Q: What does ML-hybrid DFT (HSE06) give for Al on Sn's site in BeSnAsP in I212121 (remark: further charges may be stable)?
A: The ε(0/1−) − Ev is 0.0 eV.

Task: estimate the ML-r2SCAN with HSE06 band edges result for Er at the Hf position in NaCuHfS3 in Cmcm, #63 (remark: further charges may be stable; 4f levels left out).
Answer: ε(0/1−) − Ev 0.0 eV

Task: estimate the ML-hybrid DFT (HSE06) result for La at the Al position in CdAl4As4S in R3m, #160 (remark: further charges may be stable).
Answer: ε(0/1−) − Ev 2.4 eV

Task: estimate the ML-hybrid DFT (HSE06) result for P at the Cr position in RbGaCr2O8 in C2/m, #12 (remark: further charges may be stable).
Answer: ε(0/1−) − Ev 1.3 eV